Task: estimate the ML-r2SCAN+rVV10 with HSE06 band edges result for P63/mmc MoSe2(0001) on I-42d CuInSe2(110).
Answer: valence offset (film less substrate) 0.08 eV

Q: What does ML-r2SCAN+rVV10 give for Zn0.78Zr0.11In0.11O1.16 glass (remark: a learned potential made the glass)?
A: The density is 5.73 g/cm³.

Q: What does ML-DFT (r2SCAN) give for trigonal Pt4V7AlNb (space group #164)?
A: The predicted band gap is 0.00 eV.

Task: estimate the ML-DFT (r2SCAN) result for the Pd_As–As_Pd double antisite in orthorhombic Pd5As3 (space group #44) (charge: 0).
Answer: energy to exchange two nearby atoms 1.55 eV

Task: estimate the ML-r2SCAN+rVV10 result for La0.39Bi0.32Si0.29O1.65 glass (remark: a learned potential made the glass).
Answer: formation energy -2.84 eV/atom

Task: estimate the ML-DFT (r2SCAN) result for As4MgRu5 (space group P4/mmm).
Answer: plasma frequency 4.77 eV

Task: estimate the ML-hybrid DFT (HSE06) result for a Br substitutional on S (Br_S) in orthorhombic AgPS (space group #62) (remark: further charges may be stable).
Answer: transition level above valence band (0/-1) 0.58 eV

Q: What does ML-r2SCAN+rVV10 give for amorphous Zn84In12Sn4 oxide (remark: a learned potential made the glass)?
A: The density is 5.84 g/cm³.

Q: What does ML-r2SCAN+rVV10 give for triclinic C22H20N2O3 (space group #1)?
A: The mean electron mass is 8.0 electron masses.

Task: estimate the ML-DFT (r2SCAN) result for tetragonal Rh6MnRe (space group #123).
Answer: bulk modulus 262 GPa

Task: estimate the ML-r2SCAN0 result for Sr3La4O9 (space group R32).
Answer: electronic permittivity 3.42

Q: What does ML-r2SCAN with HSE06 band edges give for a Cl substitutional on Se (Cl_Se) in rhombohedral Rh2Ge3Se3 (space group #148) (remark: further charges may be stable)?
A: The transition level above valence band (+1/0) is 0.89 eV.